Surrogate-model predictions (not calculations)

With ML-r2SCAN+rVV10 with HSE06 band edges, we obtain for F on the Se site in diarsenic triselenide (space group P2_1/c, No. 14) (remark: further charges may be stable) a trap depth Ec − Et (+/0) of 1.1 eV.
With ML-DFT-HSE06, we obtain for P on the S site in PrRhS3 (space group R-3, No. 148) (remark: further charges may be stable; 4f levels left out) a trap depth Ec − Et (+/0) of 1.2 eV.
Calculations on O on the Te site in SbSiTe3 (space group R-3, No. 148) with ML-DFT-HSE06 (remark: further charges may be stable) yield a trap depth Ec − Et (+/0) of 1.0 eV.
With ML-DFT-HSE06, we obtain for Si on the Ga site in gallium monophosphide (space group P6_3mc, No. 186) (remark: further charges may be stable) a trap depth Ec − Et (+/0) of 0.1 eV.
With ML-DFT-HSE06, we obtain for H at an interstitial site in SrTi2O5 (space group Pnma, No. 62) (remark: further charges may be stable) a trap depth Ec − Et (+/0) of 0.9 eV.
Calculations on Pr on the Ca site in calcium monosulfide (space group R3m, No. 160) with ML-r2SCAN with HSE06 band edges (remark: further charges may be stable; 4f levels left out) yield a trap depth Ec − Et (+/0) of 0.2 eV.
With ML-DFT-HSE06, we obtain for C on the O site in RbDyO2 (space group R-3m, No. 166) (remark: further charges may be stable; 4f levels left out) a trap depth Ec − Et (+/0) of 2.7 eV.
Calculations on H at an interstitial site in TbSF (space group P4/nmm, No. 129) with ML-DFT-HSE06 (remark: further charges may be stable; 4f levels left out) yield a trap depth Ec − Et (+/0) of 0.0 eV.
Calculations on F on the Se site in MnZnSeO (space group Pmm2, No. 25) with ML-DFT-HSE06 (remark: further charges may be stable) yield a trap depth Ec − Et (+/0) of 0.2 eV.
Calculations on Cl on S's site in Ba2P2S6 (space group P21/c) with ML-DFT-HSE06 (remark: further charges may be stable) yield a trap depth Ec − Et (+/0) of 2.2 eV.
Calculations on Rh on the Mg site in Mg3ZnO4 (space group P-43m, No. 215) with ML-DD-RSH-CAM (remark: further charges may be stable) yield a trap depth Ec − Et (+/0) of 2.5 eV.
Calculations on Dy on the Cd site in copper cadmium tin sulphide (space group I-42m, No. 121) with ML-DFT-HSE06 (remark: further charges may be stable; 4f levels left out) yield a trap depth Ec − Et (+/0) of 0.0 eV.
Calculations on Sn on the As site in MgSnAs2 (space group I-42d, No. 122) with ML-DFT-HSE06 (remark: further charges may be stable) yield a trap depth Ec − Et (+/0) of 1.1 eV.
Calculations on H at an interstitial site in FePS (space group P2_1/c, No. 14) with ML-r2SCAN with HSE06 band edges (remark: further charges may be stable) yield a trap depth Ec − Et (+/0) of 0.4 eV.
Calculations on O on S's site in AgBi2InS5 (space group Cmc21) with ML-r2SCAN with HSE06 band edges (remark: further charges may be stable) yield a trap depth Ec − Et (+/0) of 1.6 eV.
With ML-DFT-HSE06, we obtain for C on the Tl site in Tl4CO4 (space group Cmc2_1, No. 36) (remark: further charges may be stable) a trap depth Ec − Et (+/0) of 0.3 eV.